Calculated results with some random noise added

approximate HSE06 hybrid DFT run on La2O3 (P-3m1), interstitial ruthenium (Ru_i) diffusion, hexagonal, charge state +1, unpaired electrons: 1 finished: migration barrier in the (0 0 1) plane = 2.06 eV
approximate r2SCAN meta-GGA run on Y3Al5O12 (Ia-3d), interstitial zinc (Zn_i) diffusion, garnet, charge state +2 finished: E_mig for 3D diffusion = 0.6 eV